{"compound": "W with Ba in solid solution (500 K)", "method": "ML-r2SCAN meta-GGA", "segregation free energy at grain boundaries (ΔF_seg) [eV]": -3.08}
{"compound": "Al with S in solid solution (450 K)", "method": "ML-r2SCAN meta-GGA", "segregation free energy at grain boundaries (ΔF_seg) [eV]": -1.09}
{"compound": "Ni with Ru in solid solution (500 K)", "method": "ML-r2SCAN meta-GGA", "segregation free energy at grain boundaries (ΔF_seg) [eV]": -0.23}
{"compound": "Tl in hcp Co at 900 K", "method": "ML-r2SCAN meta-GGA", "segregation free energy at grain boundaries (ΔF_seg) [eV]": -0.81}
{"compound": "Ni with Y in solid solution (400 K)", "method": "ML-r2SCAN meta-GGA", "segregation free energy at grain boundaries (ΔF_seg) [eV]": -1.69}
{"compound": "Ag with Y in solid solution (700 K)", "method": "ML-r2SCAN meta-GGA", "segregation free energy at grain boundaries (ΔF_seg) [eV]": -0.39}
{"compound": "Au with Hg in solid solution (900 K)", "method": "ML-r2SCAN meta-GGA", "segregation free energy at grain boundaries (ΔF_seg) [eV]": -0.25}
{"compound": "Li in Ag at 550 K", "method": "ML-r2SCAN meta-GGA", "segregation free energy at grain boundaries (ΔF_seg) [eV]": -0.09}
{"compound": "Ag with Ba in solid solution (500 K)", "method": "ML-r2SCAN meta-GGA", "segregation free energy at grain boundaries (ΔF_seg) [eV]": -1.41}
{"compound": "Au with Li in solid solution (900 K)", "method": "ML-r2SCAN meta-GGA", "segregation free energy at grain boundaries (ΔF_seg) [eV]": -0.07}
{"compound": "Rh with Sb in solid solution (600 K)", "method": "ML-r2SCAN meta-GGA", "segregation free energy at grain boundaries (ΔF_seg) [eV]": -0.67}
{"compound": "Cl impurity in HCP Co at T = 500 K", "method": "ML-r2SCAN meta-GGA", "segregation free energy at grain boundaries (ΔF_seg) [eV]": -1.13}